At the ML-DFT-r2SCAN level, Mn7CoC2 in P2/m, #10 shows a volume magnetization μ0M of 0.192 T.